Machine-learning estimates, not calculations

β-Si3N4, C substituting for N as a nearest neighbour of Br at a site normally held by N by estimated HSE06 (remark: shallow levels aren't counted) => transition level above valence band (+1/-1) 3.92 eV
wurtzite AlN [P63mc], Cd_Al-H_i pair by ML-HSE06 (remark: shallow levels aren't counted) => location of ε(0/-2) above the valence band edge 4.01 eV
hexagonal La2O3, V_La defect and substitutional K on the La site on neighbouring sites by estimated HSE06 (remark: shallow levels aren't counted) => -3/-5 level relative to the VBM 2.02 eV
hexagonal BN, Ta atom occupying a B site beside P substituting for B by surrogate HSE06 (remark: shallow levels aren't counted) => location of ε(+1/0) above the valence band edge 3.15 eV
monoclinic HfO2, Al at a site normally held by Hf adjacent to a single Cu interstitial by estimated HSE06 (remark: shallow levels aren't counted) => +1/0 charge-state transition energy above the VBM 2.87 eV
wurtzite GaN [P63mc], C on N's site next to I on N's site by ML-HSE06 (remark: shallow levels aren't counted) => energy of the +2/+1 transition above the valence band top 0.18 eV
InGaZnO4 [P2/m], Ag on Zn's site next to interstitial F, an ordered alloy by ML-HSE06 (remark: shallow levels aren't counted) => transition level above valence band (-1/-2) 1.57 eV
monoclinic ZrO2, single N interstitial with one Ba atom in place of a host Zr atom as its nearest neighbour by surrogate HSE06 (remark: shallow levels aren't counted) => ε(+1/0) above the valence band maximum 1.55 eV